Compound; Space group; System; Theory; Ionization potential [eV]
Cl6 Pt1 Sr1(02-21) surface; No. 166; from the bulk band edges; ML-HSE06 hybrid DFT; 8.40
Se2 Te1 Y2(11-20) surface; No. 144; from the bulk band edges; ML-HSE06 hybrid DFT; 5.53